Learned estimates of DFT results

Ca4O6Pd (No. 167), (Ca_Pd + Pd_Ca) defect complex, charge: 0 by ML-DFT-r2SCAN => defect formation energy E_form of a closely spaced antisite pair 3.45 eV
FeV3Zr2 (No. 194), one iron and one vanadium atom with their lattice sites swapped, charge: 0 by ML-DFT-r2SCAN => defect formation energy E_form of a closely spaced antisite pair 0.16 eV
CoIn (No. 221), (Co_In + In_Co) defect complex, charge: 0 by ML-DFT-r2SCAN => defect formation energy E_form of a closely spaced antisite pair 1.85 eV
As4Cu3Sr2 (No. 115), (Sr_Cu + Cu_Sr) defect complex, charge: 0 by ML-DFT-r2SCAN => defect formation energy E_form of a closely spaced antisite pair 3.25 eV
Cr2GeZn (No. 12), (Zn_Ge + Ge_Zn) defect complex, charge: 0 by ML-DFT-r2SCAN => defect formation energy E_form of a closely spaced antisite pair 0.14 eV
CTi2Zn MAX phase, (Zn_Ti + Ti_Zn) defect complex, charge: 0 by ML-DFT-r2SCAN => defect formation energy E_form of a closely spaced antisite pair 2.93 eV
PbS2Zr (No. 123), (Pb_Zr + Zr_Pb) defect complex, charge: 0 by ML-r²SCAN+rVV10 => defect formation energy E_form of a closely spaced antisite pair 1.04 eV
Ca2LaAg6 (P6/mmm), La and Ag on each other's sites, charge: 0 by ML-DFT-r2SCAN => defect formation energy E_form of a closely spaced antisite pair 1.62 eV
MgZn2-type Ru2Sc, (Ru_Sc + Sc_Ru) defect complex, charge: 0 by ML-DFT-r2SCAN => defect formation energy E_form of a closely spaced antisite pair 2.25 eV
Hf2Pd9Te (P4/mmm), Te and Pd on each other's sites, charge: 0 by ML-DFT-r2SCAN => defect formation energy E_form of a closely spaced antisite pair 1.88 eV
GaRu6V5 (No. 65), one ruthenium and one vanadium atom with their lattice sites swapped, charge: 0 by ML-DFT-r2SCAN => defect formation energy E_form of a closely spaced antisite pair 0.33 eV
GeLa2 (No. 189), (Ge_La + La_Ge) defect complex, charge: 0 by ML-DFT-r2SCAN => defect formation energy E_form of a closely spaced antisite pair 3.14 eV
Mg5Sb4Zn (No. 24), (Sb_Zn + Zn_Sb) defect complex, charge: 0 by ML-r²SCAN+rVV10 => defect formation energy E_form of a closely spaced antisite pair 2.50 eV
S6Sc2SrTi (No. 162), (S_Ti + Ti_S) defect complex, charge: 0 by ML-r²SCAN+rVV10 => defect formation energy E_form of a closely spaced antisite pair 5.16 eV
KYGeSe3 (P21/m), Ge and Y on each other's sites, charge: 0 by ML-r²SCAN+rVV10 => defect formation energy E_form of a closely spaced antisite pair 1.62 eV
Fe2Nb4O13 (No. 65), (Nb_Fe + Fe_Nb) defect complex, charge: 0 by ML-DFT-r2SCAN => defect formation energy E_form of a closely spaced antisite pair 0.42 eV
B2Cr3Si4Y3 (No. 42), (Cr_Si + Si_Cr) defect complex, charge: 0 by ML-DFT-r2SCAN => defect formation energy E_form of a closely spaced antisite pair 1.90 eV
Be₇Zn₂Ag₁₂Ge₆Se₆S₂₁ (P1̄, No. 2), paired Ag-on-Be and Be-on-Ag antisites, charge: 0 by ML-DFT-r2SCAN => defect formation energy E_form of a closely spaced antisite pair 0.51 eV
Cr3OPd (No. 115), (Cr_Pd + Pd_Cr) defect complex, charge: 0 by ML-DFT-r2SCAN => defect formation energy E_form of a closely spaced antisite pair 1.89 eV
Cu4Se3 (No. 176), (Cu_Se + Se_Cu) defect complex, charge: 0 by ML-r²SCAN+rVV10 => defect formation energy E_form of a closely spaced antisite pair 2.18 eV
Fe10TiY (No. 47), (Y_Fe + Fe_Y) defect complex, charge: 0 by ML-DFT-r2SCAN => defect formation energy E_form of a closely spaced antisite pair 2.55 eV
Zr3Co4 (R-3), Co and Zr on each other's sites, charge: 0 by ML-DFT-r2SCAN => defect formation energy E_form of a closely spaced antisite pair 1.71 eV
PtRu7 (No. 225), (Ru_Pt + Pt_Ru) defect complex, charge: 0 by ML-DFT-r2SCAN => defect formation energy E_form of a closely spaced antisite pair -0.06 eV
TiV4Zr3 (No. 221), (Ti_Zr + Zr_Ti) defect complex, charge: 0 by ML-DFT-r2SCAN => defect formation energy E_form of a closely spaced antisite pair -0.17 eV